{"compound": "lead sulfide (100) [Fm-3m]/iron diarsenide (101) [Pnnm] heterojunction, lattice match 2", "method": "ML-r2SCAN+rVV10 with HSE06 band edges", "VBM of PbS relative to FeAs2 [eV]": 0.05}
{"compound": "indium monosulfide (010) [Pnnm]/gallium phosphide (110) [F-43m] heterojunction", "method": "ML-r2SCAN+rVV10 with HSE06 band edges", "VBM of InS relative to GaP [eV]": -0.33}
{"compound": "copper gallium oxide (11-20) [R-3m]/SrCaSn (101) [Pnma] heterojunction", "method": "ML-r2SCAN+rVV10 with HSE06 band edges", "VBM of CuGaO2 relative to SrCaSn [eV]": -1.69}
{"compound": "Si3Ge (110) [P-4m2] [diamond structure (100)]/bismuth selenide (0001) [R-3m] heterojunction", "method": "ML-r2SCAN+rVV10 with HSE06 band edges", "VBM of Si3Ge relative to Bi2Se3 [eV]": 0.52}
{"compound": "calcium orthostannate (101) [Pbam]/aluminum arsenide (110) [F-43m] heterojunction", "method": "ML-r2SCAN+rVV10 with HSE06 band edges", "VBM of Ca2SnO4 relative to AlAs [eV]": -2.36}
{"compound": "4H SiC(11-20) on Pm-3m PbTiO3(100)", "method": "ML-r2SCAN+rVV10 with HSE06 band edges", "VBM of SiC relative to PbTiO3 [eV]": 1.45}
{"compound": "Ba2BiSbO6 (01-12) [R-3]/Ba2PdF6 (100) [Cmce] heterojunction", "method": "ML-r2SCAN+rVV10 with HSE06 band edges", "VBM of Ba2BiSbO6 relative to Ba2PdF6 [eV]": 2.10}
{"compound": "BaAgSb (10-10) [P63/mmc]/SrTa4O11 (11-22) [P6322] heterojunction", "method": "ML-r2SCAN+rVV10 with HSE06 band edges", "VBM of BaAgSb relative to SrTa4O11 [eV]": 4.26}
{"compound": "lanthanum fluoride selenide (10-10) [P63/mmc]/barium stannate (110) [Pm-3m] heterojunction", "method": "ML-r2SCAN+rVV10 with HSE06 band edges", "VBM of LaSeF relative to BaSnO3 [eV]": 1.96}
{"compound": "iron disulfide (100) [Pa-3]/beryllium telluride (100) [F-43m] heterojunction, lattice match 2", "method": "ML-r2SCAN+rVV10 with HSE06 band edges", "VBM of FeS2 relative to BeTe [eV]": -1.19}
{"compound": "germanium nitride (10-10) [P31c]/copper gallium sulfide (103) [I-42d] heterojunction", "method": "ML-r2SCAN+rVV10 with HSE06 band edges", "VBM of Ge3N4 relative to CuGaS2 [eV]": -0.98}
{"compound": "gallium arsenide (100) [F-43m]/lead selenide (100) [Fm-3m] heterojunction", "method": "ML-r2SCAN+rVV10 with HSE06 band edges", "VBM of GaAs relative to PbSe [eV]": 0.19}
{"compound": "silicon nitride (10-10) [P31c]/germanium dioxide (100) [P42/mnm] heterojunction", "method": "ML-r2SCAN+rVV10 with HSE06 band edges", "VBM of Si3N4 relative to GeO2 [eV]": 2.25}
{"compound": "P63mc PbI2(0001) [4H polytype] on Fd-3m Si(100), fit 2", "method": "ML-r2SCAN+rVV10 with HSE06 band edges", "VBM of PbI2 relative to Si [eV]": -1.55}
{"compound": "R-3m Ca2PI(10-14) on R-3m CuInO2(01-12)", "method": "ML-r2SCAN+rVV10 with HSE06 band edges", "VBM of Ca2PI relative to CuInO2 [eV]": 0.61}
{"compound": "Pm-3m SrTiO3(100) on Fm-3m MgS(100)", "method": "ML-r2SCAN+rVV10 with HSE06 band edges", "VBM of SrTiO3 relative to MgS [eV]": -1.81}